Estimated by a model fitted to DFT

According to ML-predicted HSE06, the Mnᵢ–Bi_Si pair in c-Si has a binding energy (positive if they attract) (Bi_Si(0) + Mn_i(0) → Bi_Si–Mn_i(0)) of 0.44 eV.
At the surrogate HSE06 level, the Fᵢ–V_Zr pair in HfZrO₄ (space group No. 7) (an ordered alloy) (remark: shallow levels aren't counted) shows a transition level above valence band (-3/-5) of 2.53 eV.
At the ML-HSE06 level, Nb on Ga's site next to Ti on Ga's site in β-Ga2O3 (space group C2/m) (remark: shallow levels aren't counted) shows a transition level above valence band (+1/0) of 3.71 eV.
At the surrogate r2SCAN level, Ca migration by the vacancy mechanism in SiC (space group P63mc) (4H, on Si's site, paired with a vacancy of Si, charge 0) shows a migration barrier of 4.89 eV.